Estimates, from a fitted model

Columns: ML-estimated shear modulus [GPa]; ML-estimated volume per atom [Å³]; ML-estimated formation enthalpy [eV per atom]; ML-estimated Young modulus [GPa]; ML-estimated thermal conductivity κ [W/(cm K)]
LaGa3C3: 91, 14.38, -0.17, 214, 0.072
CaGe2F6: 15.3, 15.87, -2.85, 36.1, 0.0133
Al0.32Co6.32Ge0.48W0.88: 90, 11.57, -0.08, 243, 0.098
Ni2ScB2 (Cmmm, #65): 96, 10.55, -0.63, 252, 0.301
NiH2 (P4_2/mnm, #136): 60, 5.94, 0.00, 156, 0.417
KTaN2: 36.6, 17.64, -1.02, 94, 0.067
Mn3C2: 125, 9.14, -0.11, 309, 0.134
Lu0.25Tm0.75Au: 32.7, 21.7, -0.90, 91, 0.198
Dy2BaAl2O7: 96, 12.15, -3.66, 233, 0.0295
Nd3ReO8: 63, 13.53, -3.12, 163, 0.0193
Mo5SB2: 120, 12.56, -0.40, 317, 0.232
Ni2GeS4: 38.6, 16.72, -0.50, 101, 0.0322
Mn0.976Fe0.011Ca0.003Mg0.01C0.991O3: 47.4, 10.30, -1.85, 116, 0.0455
ZrAl1.4Sn0.6: 68, 19.44, -0.56, 169, 0.195
GeC: 164, 11.92, 0.12, 368, 5.4
BaSm0.01Y1.99F8: 36.6, 13.94, -4.39, 93, 0.0227